These calculated values have been blurred a little, so none is exact

approximate HSE06 gives a pair made of a Hf-on-Si substitution and an O vacancy in low quartz (SiO₂) a pairing energy (neutral pair from neutral constituents, isolated defects minus complex) of 0.11 eV.
approximate HSE06 predicts that a pair made of a Si-on-Y substitution and an Y vacancy in cubic Y₂O₃ in Ia3̄ (remark: the host may rearrange around Si_Y–v_Y(+1)) has a pairing energy (Si_Y⁺¹ + V_Y⁰ → (Si_Y-V_Y)⁺¹, isolated defects minus complex) of 1.71 eV.
approximate HSE06 gives a pair made of a La-on-Zr substitution and an O vacancy in ZrSiO₄ in I4₁/amd a pairing energy (La_Zr⁻¹ + V_O⁻¹ → (La_Zr-V_O)⁻², isolated defects minus complex) of 0.46 eV.
approximate HSE06 predicts that a pair made of an Al-on-Zn substitution and a Zn vacancy in zinc blende ZnS has a pairing energy (EF = Ev + Eg/2, isolated defects minus complex) of 1.19 eV.
approximate HSE06 gives a pair made of a Ca-on-Al substitution and a Hf-on-Al substitution in AlN a pairing energy (Ca_Al⁺¹ + Hf_Al⁺¹ → (Ca_Al-Hf_Al)⁺², isolated defects minus complex) of -0.14 eV.
approximate HSE06 predicts that a pair made of a Ca-on-Hf substitution and an In-on-Hf substitution in monoclinic HfO₂ (remark: the host may rearrange around Ca_Hf–In_Hf(-1); the host may rearrange around Ca_Hf(0)) has a pairing energy (Ca_Hf⁰ + In_Hf⁻¹ → (Ca_Hf-In_Hf)⁻¹, isolated defects minus complex) of 0.53 eV.
approximate HSE06 gives a pair made of a Cl-on-O substitution and a Si-on-Zn substitution in ZnO a pairing energy (neutral pair from neutral constituents, isolated defects minus complex) of -1.73 eV.
approximate HSE06 gives a pair made of a Si vacancy and an interstitial Li atom in Si (remark: the atom fills the vacancy) a pairing energy (EF = Ev + Eg/2, isolated defects minus complex) of 0.76 eV.
approximate HSE06 predicts that a pair made of a Mg-on-Si substitution and a P-on-C substitution in 4H-SiC in P6₃mc has a pairing energy (Mg_Si⁰ + P_C⁺¹ → (Mg_Si-P_C)⁺¹, isolated defects minus complex) of 0.57 eV.
approximate HSE06 predicts that a pair made of a C-on-O substitution and a C-on-O substitution in corundum (Al₂O₃) (remark: a level of C_O–C_O may be missing) has a pairing energy (C_O⁰ + C_O⁰ → (C_O-C_O)⁰, isolated defects minus complex) of 3.48 eV.
approximate HSE06 predicts that a pair made of a C-on-O substitution and a Ca-on-Ga substitution in beta-Ga₂O₃ (remark: the host may rearrange around C_O–Ca_Ga(+3); C_O–Ca_Ga(+3) may not be converged) has a pairing energy (C_O⁺⁴ + Ca_Ga⁻¹ → (C_O-Ca_Ga)⁺³, isolated defects minus complex) of 1.59 eV.
approximate HSE06 predicts that Ga on Ge's site next to Ga on Ge's site in rutile GeO2 in P42/mnm has a pairing energy (Ga_Ge⁰ + Ga_Ge⁰ → (Ga_Ge-Ga_Ge)⁰, isolated defects minus complex) of 0.17 eV.
approximate HSE06 gives a pair made of a Ge-on-Zr substitution and a Ti-on-Zr substitution in monoclinic ZrO₂ a pairing energy (Ge_Zr⁻² + Ti_Zr⁰ → (Ge_Zr-Ti_Zr)⁻², isolated defects minus complex) of 0.67 eV.
approximate HSE06 gives a pair made of a Cd-on-Ga substitution and a Mn-on-Ga substitution in GaN a pairing energy (Cd_Ga⁻¹ + Mn_Ga⁻¹ → (Cd_Ga-Mn_Ga)⁻², isolated defects minus complex) of -0.55 eV.
approximate HSE06 predicts that a pair made of As on the B site and a B vacancy in cubic BAs in F4̄3m has a pairing energy (As_B⁺² + V_B⁻¹ → (As_B-V_B)⁺¹, isolated defects minus complex) of 1.42 eV.
approximate HSE06 predicts that a pair made of an Y-on-La substitution and an interstitial H atom in hexagonal La₂O₃ has a pairing energy (neutral pair from neutral constituents, isolated defects minus complex) of -0.41 eV.